Surrogate-model predictions

We ran estimated DFT-HSE06 on a pair made of a carbon atom occupying an oxygen lattice site and an interstitial hydrogen atom in cubic scandium(III) oxide in Ia-3 (remark: shallow levels aren't counted) and found that its charge-state transition level (+5/+3) referenced to the VBM is 2.18 eV. When a pair made of a vacancy on the indium sublattice and an interstitial chromium atom in bixbyite indium sesquioxide in Ia-3 is calculated with surrogate DFT-HSE06 (remark: shallow levels aren't counted), the charge-state transition level (+1/0) referenced to the VBM is 1.85 eV. We ran surrogate DFT-HSE06 on interstitial Na next to interstitial vanadium (V, which isn't a vacancy) in 2H-WS2 in P63/mmc (remark: shallow levels aren't counted) and found that its charge-state transition level (+1/0) referenced to the VBM is 0.96 eV. When a pair made of an interstitial carbon atom and an interstitial lithium atom in h-boron nitride is calculated with ML-predicted DFT-HSE06 (remark: shallow levels aren't counted), the charge-state transition level (0/−1) referenced to the VBM is 2.85 eV. When a pair made of substitutional indium and an interstitial vanadium atom in diamond-cubic germanium is calculated with ML-predicted DFT-HSE06 (remark: shallow levels aren't counted), the charge-state transition level (+1/0) referenced to the VBM is 0.55 eV. When As on O's site next to C on O's site in α-Al2O3 in R-3c is calculated with surrogate DFT-HSE06 (remark: shallow levels aren't counted), the charge-state transition level (0/−1) referenced to the VBM is 4.17 eV. We ran estimated DFT-HSE06 on a pair made of a sulfur atom occupying a silicon lattice site and a scandium atom occupying a silicon lattice site in 4H-silicon carbide (remark: shallow levels aren't counted) and found that its charge-state transition level (+1/0) referenced to the VBM is 2.31 eV. We ran estimated DFT-HSE06 on a pair made of an interstitial potassium atom and an interstitial nickel atom in wurtzite aluminum nitride in P6<sub>3</sub>mc (remark: shallow levels aren't counted) and found that its charge-state transition level (+1/0) referenced to the VBM is 4.84 eV. We ran surrogate DFT-HSE06 on a pair made of an interstitial vanadium atom and an interstitial vanadium atom in CuAu-I ordered InGaAs<sub>2</sub> (an ordered alloy) (remark: shallow levels aren't counted) and found that its charge-state transition level (+2/+1) referenced to the VBM is 0.48 eV. When Al on Ga's site next to interstitial H in zinc-blende GaP in F-43m is calculated with ML-estimated DFT-HSE06 (remark: shallow levels aren't counted), the charge-state transition level (+1/−1) referenced to the VBM is 1.22 eV. When a pair made of an indium atom occupying a germanium lattice site and a silicon atom occupying a germanium lattice site in tetragonal germanium oxide is calculated with estimated DFT-HSE06 (remark: shallow levels aren't counted), the charge-state transition level (0/−1) referenced to the VBM is 0.44 eV. We ran ML-estimated DFT-HSE06 on a pair made of a hafnium atom occupying a tin lattice site and a scandium atom occupying a tin lattice site in rutile stannic oxide (remark: shallow levels aren't counted) and found that its charge-state transition level (+2/+1) referenced to the VBM is 0.03 eV.